ML-HSE06 gives LaNb3Bi2O12 (C2) an estimated band gap E_g of 4.0 eV.
ML-r2SCAN predicts that orthorhombic Sc₂AgS (scandium silver sulfide) (Cmcm) has a ΔE_f of -1.2 eV per atom.
ML-HSE06 gives Sr on the Cs site (Sr_Cs) in trigonal Cs₃Sc₇S₁₂ (cesium scandium sulfide) (P31m) (remark: further charges may be stable) a trap level E_t − E_v (0/1-) of 2.6 eV.
ML-r2SCAN gives the (210) facet of orthorhombic La₃PtGe₂ (lanthanum platinum germanide) (Pnma) a WF of 3.1 eV.
ML-r²SCAN with hybrid band edges predicts that amorphous Ga0.8Si0.2O1.6 on 4H-SiC (remark: a learned potential made the glass; this method failed a lab check) has a CBO (Ga₀.₈Si₀.₂O₁.₆ relative to 4H-SiC) of -0.5 eV.
ML-r2SCAN gives cubic RbGeP (Fd3̄m) an ε_∞ (r2SCAN) of 7.6.
ML-HSE06+SOC predicts that the CdS₀.₇₅Te₀.₂₅/In₀.₆₈₇₅Al₀.₃₁₂₅As interface (substrate: GaSb(001)) (remark: this method failed a lab check) has an electron barrier from CdS₀.₇₅Te₀.₂₅ into In₀.₆₈₇₅Al₀.₃₁₂₅As of 0.0 eV.
ML-r²SCAN with HSE06 band edges gives N on the S site (N_S) in triclinic ZrMo₆S₈ (zirconium molybdenum sulfide) (P1) (remark: further charges may be stable) a trap level E_t − E_v (0/1-) of 0.1 eV.
ML-r2SCAN predicts that V3FeMn2 (P4/mmm) has a plasma energy ħω_p of 4.2 eV.
ML-r2SCAN predicts that tetragonal KTl₂InF₆ (potassium thallium indium fluoride) (I4/m) has an effective mass of electrons of 0.7 m_0.
ML-HSE06+SOC predicts that the Al₀.₆₈₇₅Ga₀.₃₁₂₅As/In₀.₁₈₇₅Al₀.₀₆₂₅Ga₀.₇₅As₀.₅Sb₀.₅ interface (substrate: InP(001)) (remark: this method failed a lab check) has an electron barrier from Al₀.₆₈₇₅Ga₀.₃₁₂₅As into In₀.₁₈₇₅Al₀.₀₆₂₅Ga₀.₇₅As₀.₅Sb₀.₅ of -0.2 eV.
ML-r2SCAN predicts that amorphous Sc₄₉Pb₃₂Ga₁₉ (remark: a learned potential made the glass) has a total dielectric constant (electronic + ionic) of 19.
ML-r²SCAN with HSE06's shift predicts that amorphous Si₀.₃₈Pb₀.₃₁Hf₀.₃₁O₁.₂₀₈N₀.₃₂₁ (remark: a learned potential made the glass; this method failed a lab check) has an estimated optical gap E_opt from Tauc extrapolation of 3.6 eV.
ML-r2SCAN gives monoclinic Mg₅SnO₄(BO₃)₂ (C2) a modulus of rigidity (G) of 79 GPa.
ML-r²SCAN+rVV10 with HSE06 band edges predicts that a cubic ZrO₂(110)/cubic antiperovskite K₃OI(100) stack has a hole barrier from ZrO₂ into K₃OI of -0.7 eV.
ML-r2SCAN gives the (130) facet of orthorhombic Lu₃GaO₆ (lutetium gallium oxide) (Cmc2₁) an IP of 5.5 eV.
an ML model of a dielectric-dependent hybrid+SOC predicts that the PbHfO₃/YInO₃ interface (substrate: PrScO₃(001)) (remark: this method failed a lab check) has a hole barrier from PbHfO₃ into YInO₃ of 0.7 eV.
ML-r²SCAN+rVV10 gives an orthorhombic PtF₄(010)/cubic HfO₂(110) junction (remark: this method failed a lab check) a separation work of 1.4 J m-2.
ML-r²SCAN+rVV10 predicts that the Au(111)/ZrC(001) (rock salt structure) interface (remark: this method failed a lab check) has an ideal work of separation (W_sep) of 2.0 J m-2.
ML-r²SCAN+rVV10 predicts that amorphous Al58Mg32Ir10 oxide (remark: a learned potential made the glass) has an E-modulus of 136 GPa.
ML-r2SCAN gives a neutral vacancy on the Al sublattice (V_Al) in cubic InAl intermetallic (Pm3̄m) (Al-rich) a formation energy E_f of -0.2 eV.
ML-r²SCAN+rVV10 gives monoclinic Ba₂Sr₃CaS₆ (barium strontium calcium sulfide) (C2/m) an effective mass of electrons of 0.4 m_0.
ML-r2SCAN predicts that the (100) facet of tetragonal Zr₄MnIn intermetallic (P4/mcc) has a WF of 3.7 eV.
ML-r2SCAN gives paired Ag-on-S and S-on-Ag antisites in rhombohedral Ag₆S (silver sulfide) (R3̄m) (charge: 0) a site-exchange energy for two neighboring atoms of 1.2 eV.
ML-r2SCAN gives cubic AgPd₂S₄ (silver palladium sulfide) (Fd3̄m) an estimated band gap E_g of 0.0 eV.
ML-r²SCAN+rVV10 with HSE06 band edges predicts that the RuAl(110)/CaF₂(110) (fluorite structure) interface has an n-SBH of 3.9 eV.
ML-r2SCAN predicts that a neutral vacancy on the Mg sublattice (V_Mg) in monoclinic MgSn₂ intermetallic (C2/c) (Mg-rich) has a formation energy E_f of 0.8 eV.
ML-r²SCAN with hybrid band edges gives the a-Ga₂Sn₂O₅/4H-SiC heterojunction (remark: a learned potential made the glass; this method failed a lab check) a CBO (Ga₂Sn₂O₅ relative to 4H-SiC) of -1.6 eV.
ML-r2SCAN predicts that the (111) facet of monoclinic AgAl₅Ta₄O₁₈ (silver aluminum tantalum oxide) (Cm) has a surface energy σ of 1.2 J m-2.
ML-r2SCAN gives the (031) facet of orthorhombic Ag₄₇MnS₂₄ (silver manganese sulfide) (Amm2) a surface energy σ of 0.4 J m-2.
ML-r2SCAN gives Au₂Bi deposited on CdS(0001) an interfacial energy per unit area (γ_int) of 0.3 J m-2.
ML-r2SCAN predicts that monoclinic NaGa₃TcO₇ (sodium gallium technetium oxide) (C2/m) has an estimated band gap E_g of 1.9 eV.